Within ML-r2SCAN+rVV10, amorphous Ti₀.₅₉Bi₀.₄₁Ox (remark: a learned potential made the glass) is found to have a Young's modulus of 84 GPa.

amorphous Ga82Sn18 oxide was studied in ML-r2SCAN+rVV10 (remark: a learned potential made the glass), where its Young's modulus equals 125 GPa.

amorphous Se₀.₆Te₀.₂₃Ge₀.₁₇ was studied in ML-r2SCAN+rVV10 (remark: a learned potential made the glass), where its Young's modulus equals 15 GPa.

Within ML-r2SCAN+rVV10, amorphous Si60Ba29B11 oxynitride with 58% N (remark: a learned potential made the glass) is found to have a Young's modulus of 80 GPa.

Within ML-r2SCAN+rVV10, amorphous Si₀.₈₁Ge₀.₁₁S₀.₀₅Te₀.₀₃ (remark: a learned potential made the glass) is found to have a Young's modulus of 90 GPa.

Within ML-r2SCAN meta-GGA, amorphous C59B41 (remark: a learned potential made the glass; the modulus is about 15% above a fully relaxed glass's) is found to have a Young's modulus of 223 GPa.

amorphous Hf₀.₇₇Zr₀.₁₇Mg₀.₀₆Ox was studied in ML-r2SCAN+rVV10 (remark: a learned potential made the glass), where its Young's modulus equals 148 GPa.

amorphous Al₀.₆₃Si₀.₂Hf₀.₁₇Ox was studied in ML-r2SCAN+rVV10 (remark: a learned potential made the glass), where its Young's modulus equals 133 GPa.

amorphous Ti₀.₃₉Mo₀.₃₆B₀.₂₅ was studied in ML-r2SCAN meta-GGA (remark: a learned potential made the glass; the modulus is about 15% above a fully relaxed glass's), where its Young's modulus equals 173 GPa.

Within ML-r2SCAN meta-GGA, amorphous B₀.₆₉Ta₀.₃₁ (remark: a learned potential made the glass; the modulus is about 15% above a fully relaxed glass's) is found to have a Young's modulus of 288 GPa.

Within ML-r2SCAN+rVV10, amorphous Si₀.₄₄Na₀.₃₈K₀.₁₈Ox (remark: a learned potential made the glass) is found to have a Young's modulus of 43 GPa.

Within ML-r2SCAN+rVV10, amorphous Se₀.₄₅Ge₀.₃₃Si₀.₂₂ (remark: a learned potential made the glass) is found to have a Young's modulus of 34 GPa.

Within ML-r2SCAN+rVV10, amorphous Sb43Zr9Te9Se39 (remark: a learned potential made the glass) is found to have a Young's modulus of 25 GPa.

amorphous In12Si88 was studied in ML-r2SCAN+rVV10 (remark: a learned potential made the glass), where its Young's modulus equals 93 GPa.

amorphous Y₀.₄₃H₀.₃₆Si₀.₂₁ (2.309 g/cc) was studied in ML-r2SCAN+rVV10 (remark: a learned potential made the glass), where its Young's modulus equals 84 GPa.

Within ML-r2SCAN+rVV10, amorphous Si₀.₆Nb₀.₂₅C₀.₁₅ (2.551 g/cc) (remark: a learned potential made the glass) is found to have a Young's modulus of 171 GPa.